# A fitted model's guesses

We ran ML-r²SCAN shifted to the HSE06 gap on BaLaAlTiO6 (P4/nmm) and found that its optical absorption edge at 10 μm⁻¹ (direct transitions only) is 4.8 eV.
We ran ML-r2SCAN on Y3Mg3PdAgAl (P-6) and found that its spectral extent of optical hyperbolicity is 0.00 eV.